# Neural-network predictions for possibly hypothetical materials

Q: What does ML-r2SCAN+rVV10 give for Ba2MgZrS5 (Cmc21)?
A: The mean electron mass is 0.65 m_e.

Task: estimate the ML-r²SCAN result for LiKS (No. 194).
Answer: mean electron mass 0.36 m_e

Task: estimate the ML-r²SCAN result for Re2SrBa3N6 (No. 15).
Answer: mean electron mass 1.55 m_e

Q: What does ML-r2SCAN+rVV10 give for Nb7TaRb24S32 (No. 1)?
A: The mean electron mass is 6.7 m_e.

Q: What does ML-r2SCAN+rVV10 give for (NH4)2Hg6O8N6 (C2/m)?
A: The mean electron mass is 0.69 m_e.

Task: estimate the ML-r²SCAN result for BaPtS2O8 (No. 12).
Answer: mean electron mass 2.36 m_e

Task: estimate the ML-r2SCAN+rVV10, without spin-orbit coupling, over all directions result for Al4HgAs4S (No. 160).
Answer: mean electron mass 0.256 m_e

Q: What does ML-r²SCAN give for URbSe2Cl (No. 111)?
A: The mean electron mass is 6.3 m_e.

Task: estimate the ML-r²SCAN result for OsScO4 (No. 13).
Answer: mean electron mass 2.44 m_e

Task: estimate the ML-r2SCAN+rVV10 result for RuC4O4F2 (P-3m1).
Answer: mean electron mass 3.7 m_e

Q: What does ML-r2SCAN+rVV10 give for Sn16H24CoN6O12 (No. 2)?
A: The mean electron mass is 0.72 m_e.

Task: estimate the ML-r2SCAN+rVV10 result for Ga3Be4Rb4Si3As2P9 (No. 10).
Answer: mean electron mass 0.42 m_e

Q: What does ML-r²SCAN give for double perovskite RuPr2LiO6?
A: The mean electron mass is 3.7 m_e.

Task: estimate the ML-r2SCAN+rVV10 result for Ca3La2UP6 (C2/m).
Answer: mean electron mass 11.4 m_e

Task: estimate the ML-r2SCAN+rVV10 result for AlGaIn2N4 (No. 160).
Answer: mean electron mass 0.150 m_e

Q: What does ML-r2SCAN+rVV10 give for ZnTmRbSe3 (No. 63)?
A: The mean electron mass is 0.55 m_e.